According to ML-r2SCAN with HSE06 band edges, a Nb$_3$Pt/AlGaSb$_2$ (001) stack (remark: this method failed a lab check) has a Schottky barrier height for electrons of 0.53 eV.
At the ML-r2SCAN with HSE06 band edges level, a Hf$_2$Si/InGaP$_2$ (001) stack (remark: this method failed a lab check) shows a Schottky barrier height for electrons of 0.75 eV.
According to ML-r2SCAN with HSE06 band edges, a Ni$_4$B$_3$/Si (100) stack (remark: this method failed a lab check) has a Schottky barrier height for electrons of 0.54 eV.
According to ML-r2SCAN with HSE06 band edges, a Hf$_2$Au/GaAs (100) stack (remark: this method failed a lab check) has a Schottky barrier height for electrons of 0.43 eV.
At the ML-r2SCAN with HSE06 band edges level, a Mo$_3$Si/6H-SiC (000$\bar{1}$) stack (remark: this method failed a lab check) shows a Schottky barrier height for electrons of 1.22 eV.
At the ML-r2SCAN with HSE06 band edges level, a NbPt$_2$/InP (100) stack (remark: this method failed a lab check) shows a Schottky barrier height for electrons of 0.41 eV.
According to ML-r2SCAN with HSE06 band edges, Mo3Ga on ZnO(0001) (remark: this method failed a lab check) has a Schottky barrier height for electrons of -0.28 eV.
At the ML-r2SCAN with HSE06 band edges level, a MnSi/SiGe (100) stack (remark: this method failed a lab check) shows a Schottky barrier height for electrons of 0.70 eV.